These calculated values have been blurred a little, so none is exact

crystal; space group; case; method; result
silicon; -; sulfur-tin pair (S_{Si}–Sn_{Si}); approximate hybrid DFT (HSE06); E_bind (neutral defects, energy released on pairing) 0.31 eV
corundum (alumina); -; oxygen-oxygen pair (O_{i}–O_{i}); approximate hybrid DFT (HSE06); E_bind ((O_{i}-O_{i})^{0} from O_{i}^{0} + O_{i}^{0}, energy released on pairing) 0.45 eV
titanium nitride; -; diffusion of interstitial fluorine; approximate DFT (r2SCAN); ΔEm for 3D migration 0.86 eV
beryllium oxide; P63mc, hexagonal; diffusion of interstitial hafnium, wurtzite, q=+4; approximate DFT (r2SCAN); migration barrier in the (0 0 1) plane 2.06 eV